1. BaSr<sub>3</sub>Si<sub>4</sub>As<sub>8</sub> in Cm: ML-r2SCAN+rVV10, quasi-harmonic to first order mean linear thermal expansion coefficient at 300 K from r2SCAN 12.1 ×10⁻⁶ K⁻¹
2. AgPd<sub>6</sub> in Cmcm: ML-r2SCAN orientation-averaged linear expansion coefficient α(300 K) 12.8 ×10⁻⁶ K⁻¹
3. BiN<sub>3</sub> in R-3m: ML-r2SCAN+rVV10, quasi-harmonic to first order mean linear thermal expansion coefficient at 300 K from r2SCAN 19.3 ×10⁻⁶ K⁻¹
4. Sc<sub>2</sub>Ga<sub>4</sub>O<sub>9</sub> in P-1: ML-r2SCAN orientation-averaged linear expansion coefficient α(300 K) 5.0 ×10⁻⁶ K⁻¹
5. Ti4Co2O in C2: ML-r2SCAN orientation-averaged linear expansion coefficient α(300 K) 8.8 ×10⁻⁶ K⁻¹
6. Au<sub>2</sub>B<sub>2</sub>Se<sub>3</sub>Te in C2: ML-r2SCAN orientation-averaged linear expansion coefficient α(300 K) 10.2 ×10⁻⁶ K⁻¹
7. Hf<sub>3</sub>Al<sub>4</sub>C<sub>6</sub> in R-3m: ML-r2SCAN orientation-averaged linear expansion coefficient α(300 K) 6.0 ×10⁻⁶ K⁻¹
8. Y3B2 in P4/mbm: ML-r2SCAN orientation-averaged linear expansion coefficient α(300 K) 9.2 ×10⁻⁶ K⁻¹
9. Th<sub>3</sub>SbP<sub>3</sub> in P2<sub>1</sub>3: ML-r2SCAN+rVV10, quasi-harmonic to first order mean linear thermal expansion coefficient at 300 K from r2SCAN 8.2 ×10⁻⁶ K⁻¹
10. MgBS<sub>2</sub> in I-42d: ML-r2SCAN orientation-averaged linear expansion coefficient α(300 K) 7.9 ×10⁻⁶ K⁻¹
11. La<sub>4</sub>ZnC in C2/c: ML-r2SCAN+rVV10, quasi-harmonic to first order mean linear thermal expansion coefficient at 300 K from r2SCAN 10.7 ×10⁻⁶ K⁻¹
12. MgSnAs2 in I-42d: ML-r2SCAN orientation-averaged linear expansion coefficient α(300 K) 5.1 ×10⁻⁶ K⁻¹
13. Ti<sub>2</sub>TaO<sub>3</sub> in Immm: ML-r2SCAN, quasi-harmonic to first order mean linear thermal expansion coefficient at 300 K from r2SCAN 6.6 ×10⁻⁶ K⁻¹
14. CaBiO<sub>3</sub> in Pm-3m: ML-r2SCAN, quasi-harmonic to first order mean linear thermal expansion coefficient at 300 K from r2SCAN 14.0 ×10⁻⁶ K⁻¹
15. Mg<sub>7</sub>Si<sub>3</sub> in P6<sub>3</sub>mc: ML-r2SCAN, quasi-harmonic to first order mean linear thermal expansion coefficient at 300 K from r2SCAN 17.8 ×10⁻⁶ K⁻¹
16. InGa2As3 in Cc: ML-r2SCAN+rVV10, quasi-harmonic to first order mean linear thermal expansion coefficient at 300 K from r2SCAN 5.8 ×10⁻⁶ K⁻¹
17. Ag2ZnIn in Cmcm: ML-r2SCAN orientation-averaged linear expansion coefficient α(300 K) 23.7 ×10⁻⁶ K⁻¹
18. Hf4Zr3In in Immm: ML-r2SCAN orientation-averaged linear expansion coefficient α(300 K) 7.8 ×10⁻⁶ K⁻¹
19. Ba<sub>3</sub>Fe<sub>2</sub>TiO<sub>8</sub> in Ama2: ML-r2SCAN, quasi-harmonic to first order mean linear thermal expansion coefficient at 300 K from r2SCAN 11.9 ×10⁻⁶ K⁻¹
20. SrLa<sub>2</sub>C<sub>6</sub> in R-3m: ML-r2SCAN, quasi-harmonic to first order mean linear thermal expansion coefficient at 300 K from r2SCAN 10.5 ×10⁻⁶ K⁻¹
21. CaLa<sub>2</sub>TiO<sub>6</sub> in P2<sub>1</sub>/c: ML-r2SCAN, quasi-harmonic to first order mean linear thermal expansion coefficient at 300 K from r2SCAN 9.5 ×10⁻⁶ K⁻¹
22. InTaO4 in P2/c: ML-r2SCAN, quasi-harmonic to first order mean linear thermal expansion coefficient at 300 K from r2SCAN 4.0 ×10⁻⁶ K⁻¹
23. AuScO<sub>2</sub> in R-3m: ML-r2SCAN, quasi-harmonic to first order mean linear thermal expansion coefficient at 300 K from r2SCAN 5.0 ×10⁻⁶ K⁻¹
24. PdCu<sub>3</sub>Al<sub>4</sub> in P4/mmm: ML-r2SCAN, quasi-harmonic to first order mean linear thermal expansion coefficient at 300 K from r2SCAN 15.7 ×10⁻⁶ K⁻¹